Estimates from a network trained on simulations for known or invented materials (not first-principles results):

ML-hybrid DFT (HSE06) predicts that AcInO3 (R3m) has a refractive index of 2.02.

ML-DFT (r2SCAN) gives Cu3NbTe2Se2 (P2, #3) a refractive index of 2.89.

ML-HSE06, on the structure from r2SCAN, of the electrons alone, at long wavelengths gives Am2Zr2O7 (Fd-3m, #227) a refractive index of 2.16.

ML-hybrid DFT (HSE06) gives Ge2SiN4 (P2_1/m, #11) a refractive index of 2.09.

ML-r2SCAN+U and HSE06 gives CaFe2(P2O7)F2 (Pmmn, #59) a refractive index of 1.638.

ML-r2SCANh, of the electrons alone, at long wavelengths predicts that SrPbMn2O6 (P3m1) has a refractive index of 2.87.

ML-HSE06, of the electrons alone, at long wavelengths predicts that LaTa3O9 (C2/m) has a refractive index of 2.17.

ML-r2SCAN and r2SCAN+rVV10 predicts that TeS (P1, #1) has a refractive index of 3.41.

ML-hybrid DFT (HSE06) predicts that Dy2CdS4 (Pnma, #62) has a refractive index of 2.29.

ML-r2SCAN, of the electrons alone, at long wavelengths gives CrMoN4 (P6_3/mmc, #194) a refractive index of 4.77.

ML-HSE06, of the electrons alone, at long wavelengths gives Ca3Sr2O2N2 (R-3m) a refractive index of 2.10.

ML-r2SCAN+U and HSE06 predicts that BaMn2(P2O7)F2 (Pcca) has a refractive index of 1.630.

ML-DFT (r2SCAN) gives LuNbO4 (I4_1/a, #88) a refractive index of 2.15.

ML-r2SCANh, of the electrons alone, at long wavelengths predicts that FeAs3O6 (Cmc2_1, #36) has a refractive index of 1.95.

ML-hybrid DFT (HSE06) predicts that Sc2CCl2 (P-3m1, #164) has a refractive index of 2.50.

ML-hybrid DFT (HSE06) gives BaCoSi2O6 (P-1) a refractive index of 1.70.

ML-hybrid DFT (HSE06) predicts that LaPN2 (C2/c, #15) has a refractive index of 2.30.

ML-r2SCAN+rVV10 and HSE06 gives RbScS2 (R-3m, #166) a refractive index of 2.21.

ML-hybrid DFT (HSE06) gives Rb6Mg3Al2Te3S6 (P-1, #2) a refractive index of 1.95.

ML-r2SCAN and r2SCAN+rVV10 gives CsTh2AsP2 (P-3m1, #164) a refractive index of 3.08.

ML-DFT (r2SCAN) gives LaP3O9 (P21/m) a refractive index of 1.625.

ML-r2SCAN and r2SCAN+rVV10 gives CaMgSO (R3m, #160) a refractive index of 2.02.

ML-hybrid DFT (HSE06) gives CdGa2S4 (Ima2) a refractive index of 2.26.

ML-DFT (r2SCAN) predicts that KUO2(BO3) (Pbcm, #57) has a refractive index of 1.79.

ML-DFT (r2SCAN) predicts that HoAlCO (P6_3mc, #186) has a refractive index of 2.58.

ML-hybrid DFT (HSE06) gives Na16Sn2Te2O17 (P-3c1, #165) a refractive index of 1.72.

ML-hybrid DFT (HSE06) predicts that Ba2Cu3O4Cl2 (I4/mmm, #139) has a refractive index of 1.92.

ML-hybrid DFT (HSE06) predicts that AgBrMn2O4 (P-6m2, #187) has a refractive index of 2.58.

ML-r2SCAN, of the electrons alone, at long wavelengths predicts that KY2AuO5 (P4/mbm, #127) has a refractive index of 2.09.

ML-r2SCANh, of the electrons alone, at long wavelengths predicts that InAsO3 (Pnma) has a refractive index of 2.10.

ML-hybrid DFT (HSE06) predicts that Cu2ZrSeS2 (C2/m, #12) has a refractive index of 2.80.

ML-hybrid DFT (HSE06) predicts that Sr4Se3S (Pmn2_1, #31) has a refractive index of 2.10.